Estimated by a model fitted to DFT

{"compound": "CaSnO3 (001)–TiAl (101) interface", "method": "surrogate r²SCAN+rVV10", "remark": "this method failed a lab check: a work of adhesion's change between two substrates", "reversible work per unit area to separate the interface into two free surfaces [J/m^2]": 3.47}
{"compound": "R-3m Bi2Te2S(0001) on Pmn21 Cu2HgSiS4(010)", "method": "surrogate r²SCAN+rVV10", "work per unit area to separate the interface into two free surfaces [J/m^2]": 0.27}
{"compound": "film of NbP (001) on ZrN (100)", "method": "surrogate r²SCAN+rVV10", "work per unit area to separate the interface into two free surfaces [J/m^2]": 4.99}
{"compound": "film of NbAs2 (10-1) on Nb2B3 (111)", "method": "surrogate r²SCAN+rVV10", "work per unit area to separate the interface into two free surfaces [J/m^2]": 2.17}
{"compound": "I41/a CaWO4(101) on I-42d AgAlS2(110)", "method": "surrogate r²SCAN+rVV10", "work per unit area to separate the interface into two free surfaces [J/m^2]": 0.68}
{"compound": "film of ThN (111) on RbI (100)", "method": "surrogate r²SCAN+rVV10", "remark": "this method failed a lab check: work of separation", "work per unit area to separate the interface into two free surfaces [J/m^2]": 0.39}
{"compound": "film of ZrH2 (101) on hexagonal YSi2 (10-11)", "method": "surrogate r²SCAN+rVV10", "work per unit area to separate the interface into two free surfaces [J/m^2]": 1.69}
{"compound": "P63/mmc AuSn(10-10) on Fd-3m LiZn(100)", "method": "surrogate r²SCAN+rVV10", "work per unit area to separate the interface into two free surfaces [J/m^2]": 1.67}
{"compound": "film of hexagonal C (0001) on InP (111)A", "method": "surrogate r²SCAN+rVV10", "remark": "this method failed a lab check: work of separation", "work per unit area to separate the interface into two free surfaces [J/m^2]": 0.34}
{"compound": "film of CoPt (001) on RbCaF3 (100)", "method": "surrogate r²SCAN+rVV10", "remark": "this method failed a lab check: work of separation", "work per unit area to separate the interface into two free surfaces [J/m^2]": 0.6}
{"compound": "film of MnPt (110) on ZrRu (110)", "method": "surrogate r²SCAN+rVV10", "work per unit area to separate the interface into two free surfaces [J/m^2]": 4.11}
{"compound": "film of NbB (010) on TaO2 (110)", "method": "surrogate r²SCAN+rVV10", "work per unit area to separate the interface into two free surfaces [J/m^2]": 2.8}